At the ML-r2SCAN meta-GGA level, the (112) facet of orthorhombic Y₃GeN (space group Cmcm) shows a WF of 3.08 eV.